crystal	symmetry	theory	result
trigonal lithium strontium chromium selenide Li2SrCr2Se5	P3	ML-r²SCAN	high-frequency dielectric constant ε∞ (r2SCAN) 8.0
monoclinic zirconium vanadium nitride Zr2VN2(311) slab	C2/m	ML-GGA-PBEsol	WF 3.11 eV
AuAl2/AlAs (001) metal-semiconductor junction	-	ML-r²SCAN	interface energy 1.05 J/m^2
monoclinic yttrium nickel arsenide YNi3As2	C2/m	ML-LDA	estimated bandgap 0.00 eV